- V₂Ti₃Si₃ [No. 193], (101̄2) surface plane: ML-RPBE OH adsorption energy (RPBE) -1.93 eV
- Ga₂IrMo [No. 139], (112) surface plane: an ML model of the study of adsorption in HSE06+D4 (starting from r²SCAN's structures) E_ads of H₂O (HSE06+D4) -0.70 eV